Estimated by a model fitted to DFT

| compound | symmetry | system | method | result |
|---|---|---|---|---|
| Hf0.5Zr0.5O2 in hafnia's polar orthorhombic form, with Hf and Zr in alternate (001) planes | - | one F atom in place of a host O atom next to the Co interstitial | estimated HSE06 | binding energy (Fermi level at mid-gap) -0.07 eV |
| monoclinic HfO2 | - | Sn on the Hf sublattice as a nearest neighbour of the Re_Hf substitutional defect | ML-predicted HSE06 | binding energy with the Fermi level at the host's own trapped hole's level 0.11 eV |
| bixbyite In2O3 | - | Mo in place of one In atom paired with a S_O substitution | surrogate HSE06 | binding energy of the +7 complex -3.21 eV |
| bulk 2H-WS2 | - | Mn on W's site next to a vacancy of W | ML-HSE06 | binding energy (positive if they attract) (Mn_W(0) + v_W(-2) → Mn_W–v_W(-2)) 0.7 eV |
| bulk 2H-WSe2 | - | nearest-neighbor pair of a S atom occupying a Se site and a Re atom occupying a W site | ML-predicted HSE06 | binding energy at E_F = mid-gap -0.13 eV |
| 2H-MoS2 | - | 1NN complex of Na occupying one Mo site with Se substituting for S | estimated HSE06 | binding energy (Fermi level at mid-gap) 0.17 eV |
| 4H-SiC | P63mc | Al on C's site next to O on C's site | ML-estimated HSE06 | binding energy (attraction positive) for Al_C(-1) + O_C(+1) → Al_C–O_C(0) 1.26 eV |
| wurtzite GaN | - | vacancy on the Ga sublattice and Mg substituting for Ga on neighbouring sites | estimated HSE06 | neutral complex dissociation energy 1.15 eV |
| diamond cubic Si | Fd$\bar{3}$m, cubic | pair made of C at an interstitial site and vanadium at an interstitial site | surrogate HSE06 | pair binding energy (($\mathrm{C_{i}}$-$\mathrm{vanadium_{i}}$)$^{•}$ from $\mathrm{C_{i}}^{×}$ + $\mathrm{vanadium_{i}}^{•}$, energy cost of separating the pair) 2.08 eV |
| diamond-cubic Ge | - | complex of a Be atom occupying a Ge site and a Li atom at an interstitial site | ML-predicted HSE06 | defect-pair binding energy for Be_Ge(-2) + Li_i(+1) → Be_Ge–Li_i(-1) 0.65 eV |
| wurtzite AlN | - | I on N's site next to S on N's site | ML-HSE06 | binding energy of the complex formed via I_N(0) + S_N(0) → I_N–S_N(0) 0.25 eV |
| diamond | - | 1NN complex of a single K interstitial with Si at a site normally held by C | estimated HSE06 | complex binding energy, Si_C(0) + K_i(+1) → Si_C–K_i(+1) -0.19 eV |